Calculated results with some random noise added

- SiC [P63mc], B migration by the vacancy mechanism, 4H, on C's site, paired with a vacancy of C, charge +1: approximate r2SCAN hopping barrier for long-range diffusion (within the (0 0 1) plane) 5.27 eV
- monoclinic HfO2 [P21/c], F_O-N_i complex: approximate HSE06 (remark: F_O–N_i can rearrange into a lower defect) thermodynamic charge transition level (+2/0) from the valence band 2.14 eV